Estimated by a model fitted to DFT

{"compound": "Mo-terminated cubic perovskite-type SrMoO3(001) with a Cr(110) overlayer", "method": "estimated r²SCAN+rVV10", "remark": "this method has passed no lab check, and failed one on pairs that react", "work of separation [J m⁻²]": 2.94}
{"compound": "Fm-3m NbC(100)/I4/m XeIF7(001) stack", "method": "estimated r²SCAN+rVV10", "remark": "this method failed a lab check: work of separation", "work of separation [J m⁻²]": 0.62}
{"compound": "Pm-3m LaZn(100)/F-43m GaSb(100) stack", "method": "estimated r²SCAN+rVV10", "remark": "this method failed a lab check: work of separation", "work of separation [J m⁻²]": 2.11}
{"compound": "Pm-3m ZrIr3(111)/P3121 Se(10-10) stack", "method": "estimated r²SCAN+rVV10", "remark": "this method failed a lab check: work of separation", "work of separation [J m⁻²]": 3.02}
{"compound": "Fd-3m LuIr2(111)/P6/mmm ThIr5(11-21) stack", "method": "estimated r²SCAN+rVV10", "work of separation [J m⁻²]": 4.42}
{"compound": "Pm-3n W(100)/P63/mmc Co(10-11) stack", "method": "estimated r²SCAN+rVV10", "work of separation [J m⁻²]": 5.03}
{"compound": "I4/m Ta4N5(001)/Pm-3m HoRh(100) stack", "method": "estimated r²SCAN+rVV10", "work of separation [J m⁻²]": 3.41}
{"compound": "P63/mmc Tc(0001) on Fm-3m Rh(111)", "method": "estimated r²SCAN+rVV10", "work of separation [J m⁻²]": 6.01}